Machine-learning estimates, not calculations

When the Ba_La-N_i complex in rhombohedral LaAlO3 (space group R-3c) is calculated with estimated HSE06 (remark: shallow levels aren't counted), the (-1/-2) level measured from the valence band maximum is 2.85 eV.

We ran estimated HSE06 on As on Ga's site next to F on N's site in hexagonal GaN (remark: shallow levels aren't counted) and found that its ε(+2/0) − E_V is 2.54 eV.

When Sr occupying one Hf site and Fe at a site normally held by Hf on neighbouring sites in HfO2 (space group Pca21) is calculated with surrogate HSE06 (remark: shallow levels aren't counted), the E(0/-1) − E_VBM is 1.28 eV.

When Mo substituting for Ga paired with a H_i interstitial in β-Ga2O3 is calculated with ML-estimated HSE06 (remark: shallow levels aren't counted), the transition level above valence band (+3/+2) is 1.67 eV.